A fitted model's guesses:

Compound & Space group & Case & Method & Remark & Result \\
\hline
Cd$_{2}$Cu$_{2}$SiHg$_{3}$Te$_{8}$ & C2/c, monoclinic & - & ML-r²SCAN+rVV10 & - & predicted VBM–CBM gap 0.36 eV \\
Au$_{3}$In(110) surface & Pm$\bar{3}$m, cubic & - & ML-r²SCAN & - & WF 4.68 eV \\
Al (100)/1L MoSi$_{2}$N$_{4}$ contact & - & - & ML-r²SCAN+rVV10 with HSE06 band edges & this method failed a lab check & barrier height Φ$_{Bn}$ 0.65 eV \\
SrTeSe$_{2}$ & Pm, monoclinic & Br atom occupying a Se lattice site ($\mathrm{Br_{Se}}$) & ML-HSE06 & further charges may be stable & (+/0) thermodynamic transition level above the valence band edge 0.95 eV \\
YNb$_{3}$O$_{9}$(001) surface & P2$_{1}$/m, monoclinic & from the bulk band edges & ML-HSE06 & - & ionization energy 7.91 eV \\
Ga$_{2}$AsSb (001) contacted by ZrRu$_{2}$ & - & - & ML-r²SCAN with HSE06 band edges & this method failed a lab check & barrier height Φ$_{Bn}$ 0.06 eV \\
KBO$_{2}$N$_{5}$ & P2$_{1}$/c, monoclinic & - & ML-r²SCAN & - & electron band mass 19.0 m₀ \\
Er5Ga3 on ZnSe(001) & - & - & ML-r²SCAN & - & interfacial energy -1.78 J/m^2 \\